A fitted model's guesses for real and hypothetical materials (not calculations):

We ran ML-DFT (r2SCAN) on the rubidium potassium osmium oxide Rb3KOs2O8 (P-3m1) and found that its volume is 19.9 Å³ per atom.
We ran ML-r2SCAN+rVV10 on Eu6Pb2NCl (Fm-3m) and found that its volume is 28.8 Å³ per atom.
We ran ML-r2SCAN+U on the calcium iron ruthenium oxide Ca8Fe2Ru2O13 (C2/m) and found that its volume is 12.7 Å³ per atom.
We ran ML-r2SCAN+rVV10 on Cu2O4N2H4SCl2 (P-1) and found that its volume is 11.9 Å³ per atom.